- non-crystalline Ti0.75Mg0.25O1.026N0.483: ML-r2SCAN with HSE06's shift (remark: a learned potential made the glass; this method failed a lab check) estimated Eg (Tauc) 3.2 eV